Predictions of a model fitted to DFT.

Calculations on a dilute V solute in Sb (R-3m) with ML-r2SCAN+rVV10 yield a solution energy E_sol (elemental solute reference) of 1.04 eV.

Calculations on Pt3Si/β-Ga2O3 (100) with ML-r2SCAN with HSE06 band edges (remark: this method failed a lab check) yield an electron Schottky barrier of 0.76 eV.

With ML-r2SCAN+rVV10, we obtain for the CoAl (110)–ZrO2-terminated cubic perovskite-type BaZrO3 (001) interface (remark: this method failed a lab check) a work of separation of 1.27 J/m².

With ML-r2SCAN+U, we obtain for MgZnSrF6 (P42nm) (remark: without LO-TO splitting) a top zone-centre optical mode of 527 cm^-1.

With ML-r2SCAN meta-GGA, we obtain for SiO2 with a HfFe overlayer (remark: a learned potential made the glass; this method failed a lab check) an effective work function of 3.71 eV.

Calculations on the InS homobilayer with ML-r2SCAN+rVV10 (remark: this method failed a lab check) yield a work of separation of 0.244 J/m².

With ML-r2SCAN and HSE06, we obtain for Cu3La7O13Br (F-43c) a high-frequency relative permittivity of 4.36.

Calculations on C4H6CuO5 (Pmn21) with ML-r2SCAN+rVV10 yield an estimated band gap of 1.67 eV.

With ML-r2SCAN with hybrid band edges, we obtain for amorphous Sm0.9Ge0.1O1.55 on 4H-SiC (remark: a learned potential made the glass; this method failed a lab check; 4f levels left out) an electron barrier height of -0.13 eV.

Calculations on RhAs/GaN (10-10) with ML-r2SCAN with HSE06 band edges (remark: this method failed a lab check) yield an electron Schottky barrier of 1.19 eV.

Calculations on a dilute Se impurity in alpha-elemental chromium with ML-r2SCAN meta-GGA yield a solution energy E_sol (elemental solute reference) of 1.61 eV.

With ML-r2SCAN meta-GGA, we obtain for the (001) facet of Au3Ni8Y2 (C2/m) a work function of 4.45 eV.

With ML-r2SCAN meta-GGA, we obtain for CrAl2InS6 (Pmn21) a κL (avg., isotopically pure, 300 K, r2SCAN-BTE) of 5.8 W m-1 K-1.

With ML-r2SCAN+rVV10, we obtain for Ba25Si10Ge15C4N6 (Pmc21) an estimated band gap of 0.06 eV.

With ML-HSE06 + spin-orbit coupling, we obtain for Al0.625Ga0.375As0.3125P0.6875/AlAs on GaAs(110) (remark: this method failed a lab check) a CBO (AlAs − Al0.625Ga0.375As0.3125P0.6875) of 0.00 eV.

Calculations on PtSi (100) (Pnma)/Li (110) (Im-3m) with ML-r2SCAN+rVV10 (remark: this method failed a lab check) yield a work of separation of 2.63 J/m².

Calculations on amorphous Ge31Si10Se37Te22 with an ML model of a learned potential yield a ρ of 4.44 g/cm^3.

Calculations on the (100) facet of Pt5HfSi (P4/mmm) with ML-RPBE yield an energy of adsorption of CO (GGA-RPBE) of -1.29 eV.

With ML-r2SCAN meta-GGA, we obtain for SrGe/AlN (10-10) an interfacial energy σ of 1.72 J/m².

With ML-r2SCAN meta-GGA, we obtain for Al7TlZn4S16 (I-4) a ΔEf of -1.09 eV/atom.

With ML-r2SCAN meta-GGA, we obtain for the (111) facet of Au7Pt (Fm-3m) a surface formation energy of 1.00 J/m².

With ML-r2SCAN meta-GGA, we obtain for Ga2Ni4Ca3 (C2/m) a G of 29.7 GPa.

With ML-r2SCAN+rVV10, we obtain for the monolayer BiOCl/ZrC (100) interface a Wad (unrelaxed) of 0.39 J/m².

Calculations on amorphous magnesium scandium silicon oxynitride (Sc/(Mg+Sc+Si) = 0.28, Si/(Mg+Sc+Si) = 0.22, N/(N+O) = 0.18) with ML-r2SCAN meta-GGA (remark: a learned potential made the glass) yield an energy of formation per atom of -2.74 eV/atom.